Surrogate-model predictions

According to ML-r²SCAN+rVV10, Cmce Ga(100) on Pna21 BeSiN2(010) (remark: this method failed a lab check: work of separation) has an ideal work of separation (W_sep) of 1.35 J/m².